ML-r2SCAN with hybrid band edges predicts that the interface between a-Nd0.6Sc0.4O1.5 and 4H-SiC (remark: a learned potential made the glass; this method failed a lab check; 4f levels left out) has an electron injection barrier of 0.1 eV.